Crystal  Symmetry  Functional  Remark  Result
CoSc2HfO6  Ibca  ML-HSE  -  ε_inf 4.09
Tm2Ag3RhS6  R3c  ML-r²SCAN  4f levels left out  predicted E_gap 1.12 eV
monolayer TiS3 on Cd(10-10)  -  ML-r2SCAN+rVV10 with HSE06 band edges  this method failed a lab check  electron Schottky barrier 0.17 eV
F-43m AlSb(110) on Pnma SnSe(100), fit 2  -  ML-r2SCAN+rVV10 with HSE06 band edges  -  valence band offset ΔEv (positive if lower in SnSe) 0.18 eV